Output of a DFT surrogate for possibly hypothetical materials (not calculations).

compound & symmetry & functional & ΔE_f [eV/atom] \\
\hline
LuAuSn & P63mc & ML-DFT (r2SCAN) & -0.8 \\
rhombohedral LiHfGeTaO₆ & R3m, #160 & ML-DFT (r2SCAN) & -2.7 \\
tetragonal Al₄CoNi₃IrPt₃ & P4mm, #99 & ML-DFT (PBEsol) & -0.6 \\
Rb3CeHo2Si3Te9S12 & P-1 & ML-r2SCAN+rVV10 & -1.0 \\
trigonal FrAg₃S₂ & P3̄m1, #164 & ML-r2SCAN+rVV10 & -0.5 \\
Ba2Cd3Sn & Fmmm & ML-DFT (r2SCAN) & -0.5 \\
orthorhombic Ti₃TaC₃ & Cmcm, #63 & ML-DFT (r2SCAN) & -0.8 \\
HgGaF4 & P-1 & ML-r2SCAN+rVV10 & -2.4 \\
cubic Mo₂AuCu & Fm3̄m, #225 & ML-DFT (r2SCAN) & 0.3 \\
trigonal FeGa₂F₉ & P3̄m1, #164 & ML-r2SCAN+U & -2.8 \\
monoclinic BiHgS₂I & C2/m, #12 & ML-r2SCAN+rVV10 & -0.4 \\
triclinic Cs₂Ta₃Ti₁₅AuC₃N₁₈ & P1, #1 & ML-DFT (r2SCAN) & -1.5 \\
K4CaI6 & R-3c & ML-r2SCAN+rVV10 & -1.7 \\
orthorhombic C₉H₁₁ClCu₂O₁₀ & Cmcm, #63 & ML-r2SCAN+rVV10 & -0.7 \\
BaNb2O6 & P4/m & ML-DFT (r2SCAN) & -3.1 \\
monoclinic Ca₂ZrSnN₄ & P2/m, #10 & ML-DFT (r2SCAN) & -1.2 \\